* amorphous La55Sc20Zr19Ti6 oxide: ML-r²SCAN (remark: a learned potential made the glass) static dielectric constant 24.5
* NaVO2F2 (#4), S substituting for F (S_{F}), at the chemical potential limit most favorable to the defect: ML-r2SCAN with HSE06 band edges (remark: further charges may be stable) formation energy with Fermi level in mid gap 1.79 eV
* SrCaSi(001)/Ba2BiSbO6(10-11) interface: ML-r2SCAN+rVV10 (remark: this method failed a lab check) work of separation 1.76 J/m²
* Ir(111) on a rock salt-type VC(001) substrate: ML-r2SCAN+rVV10 (remark: this method failed a lab check) work of separation 3.33 J/m²
* La3Y3ScBO12 (#15), F substituting for O (F_{O}), at the chemical potential limit most favorable to the defect: ML-r2SCAN with HSE06 band edges (remark: further charges may be stable) formation energy with Fermi level in mid gap -1.09 eV
* melt-quenched amorphous ZrO2-SrO-HfO2 (22 mol% SrO and 11 mol% HfO2, balance ZrO2): ML-r2SCAN with HSE06's shift (remark: a learned potential made the glass; this method failed a lab check) estimated Tauc gap 5.25 eV
* In0.8125Ga0.1875As0.1875P0.6875Sb0.125/In0.625Ga0.375As heterojunction on InP(001): ML-HSE06 + SOC (remark: this method failed a lab check) electron barrier from the first layer into the second -0.28 eV
* AuZnGa4 (#123): ML-r²SCAN plasma frequency 7.21 eV
* SrB2O4 (Pccn): ML-r²SCAN electronic permittivity 2.69
* Ba5Si2N6 (#160), at a temperature of 300 K: ML-r²SCAN isotopically pure lattice thermal conductivity 1.22 W/(m K)
* As2TeS6 (#146), Br substituting for S (Br_{S}): ML-HSE (remark: further charges may be stable) transition level above valence band (0/-1) 1.17 eV
* W2B/GaN(000-1) interface: ML-r²SCAN interface energy 2.56 J/m²
* BeGaSbSe (11-20) surface (#160), from the bulk band edges: ML-HSE ionization energy 4.84 eV
* C3H8N4O2S (#14), Cl substituting for O (Cl_{O}): ML-DD-RSH-CAM (remark: further charges may be stable) transition level above valence band (0/-1) 4.28 eV
* Ho3YBe4Si4 (#164), neutral vacant Ho site (Va_{Ho}), Ho-rich conditions: ML-r²SCAN formation energy 4.01 eV
* TiCrIrC (10-11) surface (#164): ML-r²SCAN surface energy 2.36 J/m²